## BaCuTeF (space group No. 129)
ML-r2SCAN results
me*: 0.4 m₀

## MgAl2Se4 (space group No. 121)
ML-r2SCAN results
me*: 0.25 m₀

## Zn3MoO6 (space group No. 1)
ML-r2SCAN results
me*: 2.2 m₀

## C14H20BClFeOCa (space group No. 2)
ML-r2SCAN+rVV10 results
me*: 11 m₀

## BaGa2Se4 (space group No. 63)
ML-r2SCAN+rVV10 results
me*: 0.3 m₀

## GaNbI4 (space group C2/m)
ML-r2SCAN+U+rVV10 results
me*: 1.5 m₀

## NaAs4O6Cl (space group No. 191)
ML-r2SCAN+rVV10 results
me*: 0.7 m₀

## CaGeCuO(PO4)2 (space group No. 62)
ML-r2SCAN+U results
me*: 12 m₀

## MoCoSeO6 (space group P21/c)
ML-r2SCAN+U results
me*: 5 m₀

## CPO2AsF2 (space group No. 82)
ML-r2SCAN+rVV10 results
me*: 2.3 m₀

## Ga2Co5Bi2O14 (space group No. 15)
ML-r2SCAN+U results
me*: 4 m₀

## K2PdBrF3 (space group No. 38)
ML-r2SCAN results
me*: 1.4 m₀